Machine-learning estimates for known or invented materials (not simulated directly):

rhombohedral Ga₁₅Si₂N₁₅ (R3m), Tl on the Si site by ML-r²SCAN, against HSE06's band edges => defect's deepest level, from the nearer band edge 0.63 eV
SiP (C2/m), interstitial Ca by ML-r²SCAN+rVV10, against HSE06's band edges => defect's deepest level, from the nearer band edge 0.492 eV
orthorhombic Ag₂SiTe₃ (Cmc2₁), H in an interstitial position by ML-r²SCAN, against HSE06's band edges => defect's deepest level, from the nearer band edge 0.349 eV
Lu₂MgS₄ thiospinel, Br in an interstitial position by ML-r²SCAN+rVV10, against HSE06's band edges => defect's deepest level, from the nearer band edge 1.10 eV
monoclinic Ag₂Au₃Sc₅O₁₀ (C2/m), C on the O site by ML-r²SCAN, against HSE06's band edges => defect's deepest level, from the nearer band edge 1.19 eV
LiPb3SiSe4Br3 (P63), As on Se's site by ML-r²SCAN, against HSE06's band edges => defect's deepest level, from the nearer band edge 1.01 eV
Ba2GaNbO6 (P63/mmc), La on Ba's site by ML-r²SCAN, against HSE06's band edges => defect's deepest level, from the nearer band edge 0.59 eV
monoclinic Bi₃SbTe₆ (P2₁/m), H in an interstitial position by ML-r²SCAN+rVV10, against HSE06's band edges => defect's deepest level, from the nearer band edge 0.225 eV
Ga2Se3 (Cc), As on Se's site by ML-r²SCAN, against HSE06's band edges => defect's deepest level, from the nearer band edge 0.62 eV
monoclinic Zn₄V₂O₉ (P2₁), N on the vanadium site by ML-r²SCAN, against HSE06's band edges => defect's deepest level, from the nearer band edge 1.71 eV
monoclinic CuPdAl₂GeGa₂BN₈ (Pc), Mg on the Al site by ML-r²SCAN, against HSE06's band edges => defect's deepest level, from the nearer band edge 0.356 eV
cubic Bi₃Ga₅O₁₂ (Ia3̄d), Ge on the Bi site by ML-r²SCAN, against HSE06's band edges => defect's deepest level, from the nearer band edge 1.89 eV
GeSiO4 (P3121), Al on Ge's site by ML-r²SCAN, against HSE06's band edges => defect's deepest level, from the nearer band edge 2.46 eV
orthorhombic Sr₃GeSe₄ (Cmmm), As on the Se site by ML-r²SCAN+rVV10, against HSE06's band edges => defect's deepest level, from the nearer band edge 0.91 eV
tetragonal BeCdSi₂As₄ (I4̄), Pd on the Cd site by ML-r²SCAN, against HSE06's band edges => defect's deepest level, from the nearer band edge 0.66 eV
orthorhombic ordered In₀.₅Ga₀.₂₅Al₀.₂₅As (P222₁), Si on the As site by ML-r²SCAN+rVV10, against HSE06's band edges => defect's deepest level, from the nearer band edge 0.181 eV
tetragonal ordered Mg₀.₅Zn₀.₅Te (P4̄m2), Au on the Mg site by ML-r²SCAN+rVV10, against HSE06's band edges => defect's deepest level, from the nearer band edge 0.92 eV
tetragonal Ca₃TeI₄ (I4̄m2), H in an interstitial position by ML-r²SCAN+rVV10, against HSE06's band edges => defect's deepest level, from the nearer band edge 1.47 eV
Tm2S3 (P21/m), As on S's site by ML-r²SCAN, against HSE06's band edges (remark: 4f levels left out) => defect's deepest level, from the nearer band edge 0.91 eV
Sc2Te3 (Fddd), interstitial H by ML-r²SCAN+rVV10, against HSE06's band edges => defect's deepest level, from the nearer band edge 0.209 eV
BiTaO4 (Pnna), Tc on Ta's site by ML-r²SCAN, against HSE06's band edges => defect's deepest level, from the nearer band edge 2.13 eV
rhombohedral RhSi₆₄ (R3̄m), Ca in an interstitial position by ML-r²SCAN, against HSE06's band edges => defect's deepest level, from the nearer band edge 0.314 eV
orthorhombic CInN₂ (Pna2₁), Ni on the In site by ML-r²SCAN, against HSE06's band edges => defect's deepest level, from the nearer band edge 0.81 eV